Estimated by a model fitted to DFT

Within ML-estimated hybrid DFT (HSE06), a defect pair of carbon at the zirconium position and an iron interstitial (C_Zr–Fe_i) in monoclinic ZrO2 is found to have a complex binding energy (> 0 is attractive) for C_Zr[0] + Fe_i[3+] → (C_Zr–Fe_i)[3+] of 1.69 eV.
Ca on B's site next to La on B's site in h-BN (P63/mmc) was studied in surrogate hybrid DFT (HSE06), where its complex binding energy (> 0 is attractive) for Ca_B[−] + La_B[0] → (Ca_B–La_B)[−] equals 0.82 eV.
Be on In's site next to Sc on In's site in bixbyite In2O3 (Ia-3) was studied in ML-hybrid DFT (HSE06), where its complex binding energy (> 0 is attractive) for neutral pair from neutral constituents equals 0.18 eV.
Within ML-predicted hybrid DFT (HSE06), a defect pair of germanium at the zinc position and nitrogen at the sulfur position (Ge_Zn–N_S) in zinc-blende ZnS is found to have a complex binding energy (> 0 is attractive) for Ge_Zn[2+] + N_S[−] → (Ge_Zn–N_S)[+] of 1.68 eV.
Within ML-estimated hybrid DFT (HSE06), P on Ga's site next to Zn on Ga's site in β-Ga2O3 (C2/m) is found to have a complex binding energy (> 0 is attractive) for P_Ga[0] + Zn_Ga[−] → (P_Ga–Zn_Ga)[−] of 0.22 eV.
Within estimated hybrid DFT (HSE06), Si on O's site next to interstitial Cr in α-quartz SiO2 (P3221) is found to have a complex binding energy (> 0 is attractive) for Si_O[2−] + Cr_i[0] → (Si_O–Cr_i)[2−] of 1.92 eV.
A defect pair of arsenic at the hafnium position and germanium at the hafnium position (As_Hf–Ge_Hf) in monoclinic Hf1 O4 Zr1 (Pc) (ordered mixed crystal) was studied in ML-hybrid DFT (HSE06), where its complex binding energy (> 0 is attractive) for As_Hf[−] + Ge_Hf[0] → (As_Hf–Ge_Hf)[−] equals 0.37 eV.
A defect pair of a nitrogen interstitial and a sodium interstitial (N_i–Na_i) in Si was studied in estimated hybrid DFT (HSE06), where its complex binding energy (> 0 is attractive) for Fermi energy at the valence band edge equals 0.16 eV.
Within ML-hybrid DFT (HSE06), a defect pair of beryllium at the germanium position and tin at the germanium position (Be_Ge–Sn_Ge) in rutile GeO2 (P4_2/mnm) is found to have a complex binding energy (> 0 is attractive) for Be_Ge[−] + Sn_Ge[0] → (Be_Ge–Sn_Ge)[−] of 0.19 eV.
A defect pair of antisite nitrogen on the silicon sublattice and phosphorus at the silicon position (N_Si–P_Si) in beta-Si3N4 was studied in ML-hybrid DFT (HSE06), where its complex binding energy (> 0 is attractive) for neutral pair from neutral constituents equals 3.66 eV.
As on Ge's site next to interstitial K in diamond-cubic Ge (Fd-3m) was studied in ML-estimated hybrid DFT (HSE06), where its complex binding energy (> 0 is attractive) for Fermi energy at mid-gap equals -0.27 eV.
A defect pair of phosphorus at the yttrium position and a cobalt interstitial (P_Y–Co_i) in bixbyite Y2O3 was studied in estimated hybrid DFT (HSE06), where its complex binding energy (> 0 is attractive) for P_Y[0] + Co_i[0] → (P_Y–Co_i)[0] equals 1.39 eV.
A defect pair of silver at the hafnium position and a lithium interstitial (Ag_Hf–Li_i) in baddeleyite-type HfO2 was studied in ML-predicted hybrid DFT (HSE06), where its complex binding energy (> 0 is attractive) for Fermi energy at the conduction band edge equals 1.07 eV.
Cl on P's site next to P on In's site in zinc-blende InP (F-43m) was studied in ML-predicted hybrid DFT (HSE06), where its complex binding energy (> 0 is attractive) for Cl_P[+] + P_In[0] → (Cl_P–P_In)[+] equals 1.49 eV.
Within ML-estimated hybrid DFT (HSE06), a defect pair of manganese at the gallium position and silicon at the zinc position (Mn_Ga–Si_Zn) in monoclinic Ga1 In1 O4 Zn1 (P2/m) (ordered mixed crystal) is found to have a complex binding energy (> 0 is attractive) for Mn_Ga[+] + Si_Zn[2+] → (Mn_Ga–Si_Zn)[3+] of -0.56 eV.
Within estimated hybrid DFT (HSE06), a defect pair of nitrogen at the carbon position and a cobalt interstitial (N_C–Co_i) in zinc-blende SiC is found to have a complex binding energy (> 0 is attractive) for N_C[+] + Co_i[2+] → (N_C–Co_i)[3+] of -1.19 eV.
Within ML-hybrid DFT (HSE06), a defect pair of copper at the gallium position and magnesium at the gallium position (Cu_Ga–Mg_Ga) in As1 Ga1 is found to have a complex binding energy (> 0 is attractive) for Cu_Ga[0] + Mg_Ga[−] → (Cu_Ga–Mg_Ga)[−] of 0.07 eV.
A defect pair of a cobalt interstitial and a fluorine interstitial (Co_i–F_i) in Ga1 N1 was studied in ML-estimated hybrid DFT (HSE06), where its complex binding energy (> 0 is attractive) for Co_i[2+] + F_i[−] → (Co_i–F_i)[+] equals 1.42 eV.
Nb on B's site next to S on As's site in cubic BAs (F-43m) was studied in ML-hybrid DFT (HSE06), where its complex binding energy (> 0 is attractive) for neutral pair from neutral constituents equals 1.06 eV.
A defect pair of an oxygen vacancy defect and a beryllium interstitial (Vac_O–Be_i) in sapphire (Al2O3) was studied in ML-hybrid DFT (HSE06), where its complex binding energy (> 0 is attractive) for Vac_O[2+] + Be_i[2+] → (Vac_O–Be_i)[4+] equals -1.11 eV.
A defect pair of fluorine at the oxygen position and magnesium at the beryllium position (F_O–Mg_Be) in bromellite (BeO) was studied in ML-hybrid DFT (HSE06), where its complex binding energy (> 0 is attractive) for Fermi energy at the conduction band edge equals 0.52 eV.
Within estimated hybrid DFT (HSE06), a defect pair of substitutional boron and a nickel interstitial (B_C–Ni_i) in cubic diamond (C) is found to have a complex binding energy (> 0 is attractive) for B_C[−] + Ni_i[+] → (B_C–Ni_i)[0] of 1.58 eV.
B on Al's site next to Fe on Al's site in wurtzite AlN (P63mc) was studied in ML-estimated hybrid DFT (HSE06), where its complex binding energy (> 0 is attractive) for B_Al[0] + Fe_Al[−] → (B_Al–Fe_Al)[−] equals 0.24 eV.
Within surrogate hybrid DFT (HSE06), a defect pair of germanium at the tungsten position and titanium at the tungsten position (Ge_W–Ti_W) in 2H-WS2 is found to have a complex binding energy (> 0 is attractive) for neutral pair from neutral constituents of 0 eV.
Within ML-hybrid DFT (HSE06), a defect pair of zirconium at the magnesium position and a potassium interstitial (Zr_Mg–K_i) in Mg1 O1 is found to have a complex binding energy (> 0 is attractive) for Zr_Mg[2+] + K_i[+] → (Zr_Mg–K_i)[3+] of -0.81 eV.
Within ML-hybrid DFT (HSE06), a defect pair of magnesium at the silicon position and a native silicon interstitial (Mg_Si–Si_i) in zinc-blende SiGe (ordered mixed crystal) is found to have a complex binding energy (> 0 is attractive) for neutral pair from neutral constituents of 2.46 eV.
A defect pair of nitrogen at the phosphorus position and a carbon interstitial (N_P–C_i) in Ga1 P1 was studied in ML-hybrid DFT (HSE06), where its complex binding energy (> 0 is attractive) for N_P[0] + C_i[+] → (N_P–C_i)[+] equals 1.26 eV.
Within ML-estimated hybrid DFT (HSE06), a defect pair of yttrium at the lanthanum position and a beryllium interstitial (Y_La–Be_i) in hexagonal La2O3 is found to have a complex binding energy (> 0 is attractive) for neutral pair from neutral constituents of 0.18 eV.
A defect pair of niobium at the tin position and zirconium at the tin position (Nb_Sn–Zr_Sn) in rutile SnO2 (P4_2/mnm) was studied in ML-hybrid DFT (HSE06), where its complex binding energy (> 0 is attractive) for neutral pair from neutral constituents equals 0.17 eV.
A defect pair of magnesium at the hafnium position and a hydrogen interstitial (Mg_Hf–H_i) in zircon-type HfSiO4 was studied in surrogate hybrid DFT (HSE06), where its complex binding energy (> 0 is attractive) for Mg_Hf[2−] + H_i[+] → (Mg_Hf–H_i)[−] equals 1.49 eV.
Within ML-hybrid DFT (HSE06), a defect pair of zirconium at the molybdenum position and a chlorine interstitial (Zr_Mo–Cl_i) in 2H-MoS2 is found to have a complex binding energy (> 0 is attractive) for Fermi energy at the valence band edge of 1.3 eV.
Within ML-estimated hybrid DFT (HSE06), a defect pair of a cobalt interstitial and a nitrogen interstitial (Co_i–N_i) in zircon (ZrSiO4) is found to have a complex binding energy (> 0 is attractive) for Co_i[0] + N_i[2−] → (Co_i–N_i)[2−] of 0.93 eV.